Estimates, from a fitted model

# ML-estimated room-temperature thermal conductivity [W/(m K)]; ML-estimated Young's modulus [GPa]; ML-estimated melting point T_m [K]
ZnMgBi | 2.47, 46.9, 787
ZnGe2S5 | 2.79, 43.3, 989
Cu2GeS2.69Se0.31 | 1.34, 80, 1046
Cd0.5Hg0.5S | 2.05, 45.1, 1258
NiAsTe3 | 7.2, 52, 825
ZnSnP1.77As0.23 (I-42d, No. 122) | 4.13, 99, 1140
Sr(HF2)2 | 2.03, 43.6, 612
FeK3O9SmY3 | 2.31, 119, 1760
Ho2Cd0.92Ba0.08S4 | 2.28, 67, 1782
Na2Mg2Mn3As2P2 | 3.02, 72, 1292
Mg2Ge0.9Si0.1 | 4.26, 103, 1339
Ta4SiSe4 | 1.37, 93, 1738
SMg2N2 | 6.9, 132, 1369
BaNi2Sb1.86P0.14 | 15.7, 70, 1378
GaAg3WO6 | 0.80, 68, 1123
RbLu(WO4)2 | 2.71, 98, 1543